Machine-learning estimates for known or invented materials (not first-principles results)

Within ML-HSE06, a (100)-oriented surface of C25H27N3O4 (space group #1) (from the bulk band edges) is found to have an ionization potential (IP) of 5.71 eV.

The (01-1) surface of NaEu(Se2O4)(SO3)·3H2O (space group P-1) (from the bulk band edges) was studied in ML-r²SCAN+rVV10, where its ionization potential (IP) equals 6.48 eV.

Within ML-HSE06, a (001)-oriented surface of Ba2Sb2O2Te3 (space group #12) (from the bulk band edges) is found to have an ionization potential (IP) of 4.78 eV.

The (001) surface of Ca2P2O7 (space group Pnma) (from the bulk band edges) was studied in ML-HSE06, where its ionization potential (IP) equals 8.09 eV.

A (10-11)-oriented surface of LiNdS2 (space group #166) (from the bulk band edges) was studied in ML-HSE06 (remark: 4f levels left out), where its ionization potential (IP) equals 5.98 eV.

Within ML-HSE06, the (01-14) surface of Gd2YO3BrF2 (space group P-3m1) (from the bulk band edges) is found to have an ionization potential (IP) of 6.78 eV.

A (010)-oriented surface of Sc3O4Br (space group #63) (from the bulk band edges) was studied in ML-r²SCAN+U, where its ionization potential (IP) equals 7.71 eV.

Within ML-r²SCAN, a (001)-oriented surface of CaSc2B10O19 (space group #8) (from the bulk band edges) is found to have an ionization potential (IP) of 7.64 eV.